ML-r²SCAN predicts that Ag$_{2}$Cs$_{2}$H$_{2}$Se$_{2}$S in P2$_{1}$/c has a hole mass of 1.63 m₀.
ML-r²SCAN predicts that La2Mg2Te5 in P42/nmc has a hole mass of 0.65 m₀.
ML-r²SCAN+rVV10 predicts that Bi$_{3}$SbS$_{6}$ in P2$_{1}$/m has a hole mass of 1.51 m₀.
ML-r²SCAN+rVV10 gives Cs2KScCl6 in P1 a hole mass of 9.3 m₀.
ML-r²SCAN+rVV10, averaged at 300 K gives Dy$_{3}$CaO$_{2}$B$_{2}$H$_{8}$Br$_{4}$F in P3 an avg. m$_{h}$* of 2.42 m₀.
ML-r²SCAN+rVV10 gives α-Cu$_{4}$BaS$_{3}$ a hole mass of 0.72 m₀.
ML-r²SCAN+rVV10 gives CdNa$_{2}$Br$_{2}$F$_{2}$ in I4/mmm a hole mass of 2.11 m₀.
ML-r²SCAN gives Ra2Ca(AsO4)2 in P21 a hole mass of 14.5 m₀.
ML-r²SCAN+rVV10 gives Te$_{13}$H$_{11}$BrO$_{3}$ in P$\bar{3}$ a hole mass of 1.29 m₀.
ML-r²SCAN gives Ti$_{4}$HfSr$_{5}$O$_{15}$ in P4/mmm a hole mass of 2.17 m₀.
ML-r²SCAN+rVV10 gives TbSb$_{3}$S$_{6}$ in P2$_{1}$/m a hole mass of 1.15 m₀.
ML-r²SCAN+rVV10 predicts that SnZnBa$_{2}$S$_{5}$ in Cmc2$_{1}$ has a hole mass of 1.35 m₀.
ML-HSE06 with spin-orbit coupling where it matters, averaged at 300 K, over all directions gives MgSrAsF in P4/nmm a HSE06 mean hole effective mass m$_{h}$* of 0.70 m₀.
ML-r²SCAN gives CdMg$_{4}$S$_{5}$ in R32 a hole mass of 1.25 m₀.
ML-r²SCAN predicts that CdTa2O6 in Immm has a hole mass of 1.80 m₀.
ML-r²SCAN gives Ta$_{2}$NdTbCa$_{4}$O$_{12}$ in P3 a hole mass of 6.0 m₀.
ML-r²SCAN+rVV10 gives LuSeCl in Pmmn a hole mass of 0.61 m₀.
ML-r²SCAN+rVV10 predicts that Sn$_{4}$Ca$_{4}$SrBaTe$_{10}$ in P$\bar{1}$ has a hole mass of 0.43 m₀.
ML-r²SCAN+rVV10 gives TiAg$_{2}$Cs$_{2}$Te$_{4}$ in P4$_{2}$/mcm a hole mass of 0.64 m₀.
ML-r²SCAN+rVV10 gives SrYCuTe3 in Pnma a hole mass of 0.57 m₀.
ML-r²SCAN+U gives Co$_{4}$B$_{2}$S$_{6}$O$_{25}$ in P$\bar{1}$ a hole mass of 22.5 m₀.
ML-r²SCAN+rVV10 predicts that C$_{19}$H$_{17}$BrO$_{3}$ in P$\bar{1}$ has a hole mass of 10.0 m₀.
ML-r²SCAN+rVV10 gives NbHSeTe in R3m a hole mass of 0.83 m₀.
ML-r²SCAN+U predicts that MnRb$_{4}$O$_{4}$ in P$\bar{1}$ has a hole mass of 11.3 m₀.
ML-r²SCAN+rVV10 gives AuCdRbSe$_{2}$ in Cmme a hole mass of 0.71 m₀.
ML-r²SCAN+rVV10 gives Zn(AsO$_{3}$)$_{2}$·4H$_{2}$O in I$\bar{4}$2d a hole mass of 9.9 m₀.
ML-r²SCAN+rVV10, without spin-orbit coupling, averaged at 300 K, over all directions predicts that LaTlS$_{2}$ in R$\bar{3}$m has an avg. m$_{h}$* of 0.43 m₀.
ML-r²SCAN+U predicts that WTiMg$_{2}$O$_{6}$ in P$\bar{1}$ has a hole mass of 5.8 m₀.
ML-r²SCAN+rVV10 predicts that ZnTlCsCl$_{6}$ in P312 has a hole mass of 10.2 m₀.
ML-r²SCAN+rVV10 gives LiZnCl3 in C2/m a hole mass of 2.70 m₀.
ML-r²SCAN gives KEuCr2O8 in P-1 a hole mass of 12.4 m₀.
ML-r²SCAN+rVV10 gives NiNbCs$_{2}$S$_{4}$ in I4/mmm a hole mass of 9.3 m₀.